Formula	Space group	Case	Method	Remark	Result
amorphous SiO2/HfO2 with an oxide layer of 75% Eu and 25% Rb	-	-	ML-r²SCAN	a learned potential made the glass; this method failed a lab check; the HfO2 is largely crystalline	ΔV$_{th}$ -0.847 V
La$_2$RuRhSi$_2$	#115	-	ML-r²SCAN	-	compression modulus 68 GPa
amorphous SiO$_2$–HfO$_2$ dielectric stack incorporating a layer of Ag–Zr–O with cation fractions of 75% Ag and 25% Zr	-	-	ML-r²SCAN	a learned potential made the glass; this method failed a lab check; the HfO2 is largely crystalline	ΔV$_{th}$ -0.843 V
Al$_2$CuAg$_3$Te$_6$	#123	-	ML-r2SCAN+rVV10	-	G 15.6 GPa
InSbS3	Pnma	Ag on In's site, in the growth that favours it most	ML-r2SCAN+rVV10 with HSE06 band edges	further charges may be stable	formation energy with the Fermi level at midgap 0.84 eV
Si0.46875Ge0.53125/Si0.59375Ge0.40625 on GaAs(001)	-	-	ML-HSE06 with spin–orbit coupling	this method failed a lab check	valence band discontinuity ΔE$_v$ (positive if higher in Si$_{0.46875}$Ge$_{0.53125}$) 0.07 eV
melt-quenched amorphous Si$_{41}$Ge$_{38}$Se$_{17}$Te$_4$	-	-	ML-r2SCAN+rVV10	a learned potential made the glass	formation energy E$_f$ 0.05 eV per atom
Ag$_2$ScGaS$_4$	#121	(001)-oriented surface	ML-r²SCAN	-	valence band maximum below the vacuum level 5.77 eV